Machine-learning estimates, not calculations

Fe₃O₄(110) covered by MgAg(110) | ML-predicted r2SCAN+rVV10 | work of separation: 1.62 J m⁻²
WS₂(0001) covered by Ru(10-11) | ML-predicted r2SCAN+rVV10 (remark: this method failed a lab check: work of separation) | work of separation: 1.46 J m⁻²
Zr₅Si₃(10-10) covered by SrHg(100) | ML-predicted r2SCAN+rVV10 | work of separation: 2.2 J m⁻²
Nb₃Si₂(100) covered by Nb₅Si₃(110) | ML-predicted r2SCAN+rVV10 | work of separation: 4.03 J m⁻²
hexagonal YSi₂(10-11) covered by Ru(0001) | ML-predicted r2SCAN+rVV10 | work of separation: 3.7 J m⁻²
PbS(100) covered by TiC(100) | ML-predicted r2SCAN+rVV10 (remark: this method failed a lab check: work of separation) | work of separation: 0.82 J m⁻²
LaZn(100) covered by YH₂(110) | ML-predicted r2SCAN+rVV10 | work of separation: 1.56 J m⁻²
TaAs(101) covered by Zr₅Te₆(10-10) | ML-predicted r2SCAN+rVV10 | work of separation: 1.66 J m⁻²